crystal & space group & functional & remark & result \\
\hline
BaPr2MnS5 & I4/mcm & ML-HSE06 & - & high-frequency dielectric constant 6.30 \\
YZr6Ga9Cu9Sn4Pd3 & I-4m2 & ML-r2SCAN & - & Drude plasma frequency 2.41 eV \\
amorphous Te55Sb45 oxide & - & ML-r²SCAN+rVV10 & a learned potential made the glass & E$_{form}$ -1.25 eV atom⁻¹ \\
amorphous S57Y38Ti5 oxynitride with 15% N & - & ML-HSE06 & a learned potential made the glass & estimated bandgap energy with band tails included 3.94 eV \\